Estimates, from a fitted model

Columns: ML-estimated band gap [eV]; ML-estimated energy of formation [eV/atom]; ML-estimated melting point [kelvin]
Zn6Co3B7O21: 3.4, -2.2, 1480
YGeNO2: 3.9, -2.3, 1872
PH8BrN4: 5.2, -0.37, 493
Li2Gd2As2Se9: 1.5, -1.0, 1008
La3Zn6As7: 0.31, -0.8, 1506
CsNb0.8Ta0.2WO6 (Fd-3m): 3.4, -2.6, 1578
Mn3Tl2Sn2Se8: 1.3, -0.58, 1029
Ba4Bi3S8Cl: 1.4, -1.5, 1354
Cu2TeMo2O9: 1.9, -1.5, 990
MgGeAs2 (I-42d): 1.5, -0.34, 1051
Na0.9K0.1Cl (Fm-3m): 8.3, -2.1, 983
Sr0.4Ba0.6HfN2: 2.1, -1.5, 2133
HfCu0.18Te0.2Se1.8: 0.59, -1.3, 1665
GdSbO4: 4.3, -2.7, 2047
Mg2Ba0.61Zn0.39TeS6: 2.3, -1.1, 1029
ScAg0.03Cu2.97Se3: 0.54, -0.8, 1292
CaMg0.44Zn1.56N2: 2.1, -0.70, 1647
Na2As2Ge: 1.3, -0.38, 891
Sb2S0.1Se2.9: 1.2, -0.26, 837
Cu2ZnSnS1.22Se2.78: 1.2, -0.51, 1118
Al2Ga6MgMnN10: 3.3, -0.9, 1984
Sn0.8SeGe0.2: 0.9, -0.41, 896
Na0.1Li0.9FeSi2O6: 2.8, -2.7, 1450
EuAlCuS3: 2.3, -1.5, 1406